Formula & Symmetry & Case & Functional & Remark & Result \\
\hline
CsMnF3 & Pm-3m & - & ML-r2SCAN+U and HSE06 & - & static dielectric constant ε0 7.9 \\
TiTaFePdAs2 & P21/m & (013)-oriented surface & ML-r²SCAN & - & surface formation energy 1.37 J/m2 \\
KNbO3/PbTiO3 on a (001) KTaO3 substrate & - & - & an ML model of a dielectric-dependent hybrid + SOC & this method failed a lab check & electron barrier from KNbO3 into PbTiO3 0.47 eV \\
In0.8125Ga0.1875As0.1875P0.8125/AlAs on a (110) GaAs substrate & - & - & ML-HSE06 + SOC & this method failed a lab check & electron barrier from In0.8125Ga0.1875As0.1875P0.8125 into AlAs 0.24 eV \\